None of the values below was calculated or measured; each is a machine-learned estimate of what the named method would yield. Some random noise has been added.

Note on Al on the Si sublattice located at the Si(110)/GdSi (FeB type) boundary (remark: an idealized interface): energy of segregation (dopant at the optimal interface site minus dopant in the semiconductor) with surrogate r2SCAN is -1.0 eV.
If surrogate r2SCAN is used for interstitial Pt at the buried interface of PtIn2-covered Si(001) (remark: an idealized interface), the resulting bulk-to-interface segregation energy is -1.96 eV.
The neutral-pair binding energy (positive when the pair is more stable than its separate neutral parts) for the nearest-neighbour pair of Cl occupying one O site and one Mn atom in an interstitial position in θ-Al2O3, according to surrogate HSE06, is about -0.58 eV.
Density functional theory with surrogate r2SCAN puts the best-site segregation energy (interface minus semiconductor interior) for N on the Si sublattice in the interfacial region of Yb (fcc)/Si(001) (remark: an idealized interface) at about -2.8 eV.
Next is the W(110)/rock salt-type NaF(001) interface after the addition of B at an areal density of 2.4 nm^-2 (remark: this method failed a lab check: a work of adhesion's change between two substrates), where surrogate r2SCAN+rVV10 puts the impurity-modified work of separation at about 0.58 J/m2.
For reference, the surrogate HSE06 neutral-pair binding energy for the Ga-on-Ti substitution directly beside Hf at a site normally held by Ti in TiO2 (P42/mnm) is 0.0 eV.
The surrogate r2SCAN result for the interface segregation energy (lowest-energy interface site minus semiconductor bulk site) of the B interstitial sitting between the V3Pt (relaxed from COD 1538794) film and the Si(111) surface (remark: an idealized interface) is about -3.3 eV.
Going by surrogate HSE06, the pairwise binding energy for an adsorbed Fe atom as a nearest neighbour of Si on the Mo sublattice in monolayer MoS2 (remark: all defects neutral) should be 3.58 eV.
The short answer is that the surrogate HSE06 total binding energy (energy released on assembling the neutral cluster from isolated neutral defects) for the B2Se2V complex in Ge (Fd-3m) is 5.0 eV.
For Si with interstitial Au sitting right next to Se on a host lattice site, we find the surrogate HSE06 neutral-pair binding energy (positive when the pair is more stable than its separate neutral parts) to be 1.3 eV.
The pair binding strength (energy by which the neutral pair lies below its separate neutral constituents) obtained with surrogate HSE06 for a defect pair in bixbyite Sc2O3 with an interstitial Cu atom next to Nb on the Sc sublattice is -0.2 eV.
As for the Si-on-S substitution adjacent to Hf at a site normally held by W in monolayer WS2, the binding energy (drop in energy from two distant neutral defects to one neutral pair) with surrogate HSE06 comes out at 0.90 eV.
The complex binding energy (sum of the two neutral formation energies minus that of the neutral pair) for the first-neighbour pair formed by an extra Cr atom between lattice sites and the C_i defect in Ge, according to surrogate HSE06, is 2.1 eV.
The value we adopt for the surrogate HSE06 incremental binding energy (separate cluster and interstitial minus the combined complex, all neutral) of a complex of one vacancy and two In on adjoining lattice sites in germanium after capturing one O atom in an interstitial position is about 1.9 eV.
For reference, the surrogate HSE06 defect-defect binding energy for one Fe atom in an interstitial position as a nearest neighbour of a single Cu interstitial in bulk 2H-WSe2 (remark: all defects neutral) is 0.7 eV.
